Surrogate-model predictions

hexagonal TaSi2 (10-11) on an orthorhombic GeSe (100) substrate / ML-predicted r²SCAN+rVV10 (remark: this method failed a lab check: work of separation) / work of separation W_sep 1.06 J/m²
orthorhombic BaB2Se6 (001) on a trigonal Si3N4 (10-10) substrate / ML-predicted r²SCAN+rVV10 / work of separation W_sep 0.84 J/m²
Cu(111) on Sn-ended Ti2SnC(0001) (211 MAX structure) / ML-predicted r²SCAN+rVV10 (remark: this method has passed no lab check, and failed one on pairs that react) / work of separation W_sep 2.4 J/m²
Ni (001)/TiAl-terminated Ti3AlN (001) interface / ML-predicted r²SCAN+rVV10 (remark: this method has passed no lab check, and failed one on pairs that react) / work of separation W_sep 4.4 J/m²
AlB2-type ThNi2 (0001) on a cubic BeS (100) substrate / ML-predicted r²SCAN+rVV10 (remark: this method failed a lab check: work of separation) / work of separation W_sep 1.98 J/m²
I41/amd Sn(110) on P42/mnm IrO2(110) / ML-predicted r²SCAN+rVV10 / work of separation W_sep 2.26 J/m²
fcc Ac (111) on a tetragonal PbTiO3 (100) substrate / ML-predicted r²SCAN+rVV10 (remark: this method failed a lab check: work of separation) / work of separation W_sep 2.24 J/m²
Pm-3m RuAl(110) on R3m KNO3(11-20) / ML-predicted r²SCAN+rVV10 (remark: this method failed a lab check: work of separation) / work of separation W_sep 0.89 J/m²
orthorhombic Nb5B6 (010) on a tetragonal RbAlF4 (001) substrate / ML-predicted r²SCAN+rVV10 (remark: this method failed a lab check: work of separation) / work of separation W_sep 0.16 J/m²
B2 HoRh (100) on a thortveitite-type In2Si2O7 (110) substrate / ML-predicted r²SCAN+rVV10 (remark: this method failed a lab check: work of separation) / work of separation W_sep 3.14 J/m²
B2 HoMg (100) on a η′-Cu6Sn5 (001) substrate / ML-predicted r²SCAN+rVV10 / work of separation W_sep 2.81 J/m²
orthorhombic YSi (010) on a cubic RbCaF3 (110) substrate / ML-predicted r²SCAN+rVV10 (remark: this method failed a lab check: work of separation) / work of separation W_sep 0.78 J/m²
cubic Ir (100) on a half-Heusler VFeSb (100) substrate / ML-predicted r²SCAN+rVV10 (remark: this method failed a lab check: work of separation) / work of separation W_sep 4.28 J/m²
cubic LaSb (100) on a cubic Laves phase ScNi2 (110) substrate / ML-predicted r²SCAN+rVV10 / work of separation W_sep 2.25 J/m²
Im-3m Nb(110) on Pnma Sr2Sn(101) / ML-predicted r²SCAN+rVV10 (remark: this method failed a lab check: work of separation) / work of separation W_sep 1.83 J/m²
Ni (111)/B-terminated Ta2B (001) interface / ML-predicted r²SCAN+rVV10 (remark: this method has passed no lab check, and failed one on pairs that react) / work of separation W_sep 4.76 J/m²
P4/mmm TaRu(111) on I-42d ZnGeP2(110) / ML-predicted r²SCAN+rVV10 (remark: this method failed a lab check: work of separation) / work of separation W_sep 3.12 J/m²
cubic KMgF3 (110) on a hexagonal PbI2 (0001) [4H polytype] substrate / ML-predicted r²SCAN+rVV10 / work of separation W_sep 0.21 J/m²
Cmcm CrB(111) on P4/mbm Nb3B2(110) / ML-predicted r²SCAN+rVV10 / work of separation W_sep 4.77 J/m²
cubic ScS (100) on a cubic LaRh2 (110) substrate / ML-predicted r²SCAN+rVV10 / work of separation W_sep 2.39 J/m²
orthorhombic Cu2SnTe3 (010) on a tetragonal W5Si3 (101) substrate / ML-predicted r²SCAN+rVV10 / work of separation W_sep 2.02 J/m²
hexagonal NiSb (0001) on an orthorhombic Ca3SiO (110) substrate / ML-predicted r²SCAN+rVV10 (remark: this method failed a lab check: work of separation) / work of separation W_sep 2.12 J/m²
tetragonal Ba2CaWO6 (001) on a cubic CsF (100) substrate / ML-predicted r²SCAN+rVV10 / work of separation W_sep 1.33 J/m²
L21 Co2FeSi (111) on a β-NaN3 (11-20) substrate / ML-predicted r²SCAN+rVV10 (remark: this method failed a lab check: work of separation) / work of separation W_sep 0.6 J/m²